# Neural-network predictions for materials that may not exist

Formula, Method, Remark, Electron barrier [eV]
V2C contact on Si(100), ML-r²SCAN with HSE06 band edges, this method failed a lab check, 0.47